Surrogate-model predictions

{"formula": "P42/mnm TiO2(101) on P-3m1 MgO2H2(0001)", "xc": "surrogate r2SCAN+rVV10", "work of separation per unit area [J/m2]": 0.45}
{"formula": "Fm-3m NdSb(100) on Fm-3m BaS(100)", "xc": "surrogate r2SCAN+rVV10", "remark": "this method failed a lab check: work of separation", "work of separation per unit area [J/m2]": 0.98}
{"formula": "Mg3Sb2(0001) (P-3m1)/NaCl(110) (Fm-3m) interface", "xc": "surrogate r2SCAN+rVV10", "work of separation per unit area [J/m2]": 0.59}
{"formula": "IrGe4(0001) (P3121)/NdZn(111) (Pm-3m) interface", "xc": "surrogate r2SCAN+rVV10", "work of separation per unit area [J/m2]": 2.8}
{"formula": "Ti2GaN(0001) (P63/mmc)/Cu2ZnSnS4(001) (I-4) interface", "xc": "surrogate r2SCAN+rVV10", "remark": "this method failed a lab check: work of separation", "work of separation per unit area [J/m2]": 3.88}
{"formula": "Pt(001)/K2NiF4-type Sr2TiO4(001) interface", "xc": "surrogate r2SCAN+rVV10", "remark": "this method failed a lab check: a work of adhesion's change between two substrates", "interface separation energy [J/m2]": 1.41}
{"formula": "SiC2N4(110) (Pn-3m)/AgInSe2(101) (I-42d) interface", "xc": "surrogate r2SCAN+rVV10", "work of separation per unit area [J/m2]": 0.39}
{"formula": "WC(10-10) (P-6m2)/WS2(0001) (P63/mmc) interface", "xc": "surrogate r2SCAN+rVV10", "remark": "this method failed a lab check: work of separation", "work of separation per unit area [J/m2]": 0.43}